Output of a DFT surrogate (not simulated directly).

Rh2PdZn3 intermetallic in P4/mmm, No. 123, (001) face / ML-r2SCAN / surface energy: 1.8 J/m2
Ge1 N2 Zn2 in Pc, No. 7, (100) face / ML-r2SCAN / surface energy: 0.8 J/m2